# Predictions of a model fitted to DFT for known or invented materials

ML-r2SCAN+rVV10 run on NaNbS4 (C2/c), neutral Na vacancy, Na-rich finished: ΔE_f = 3.35 eV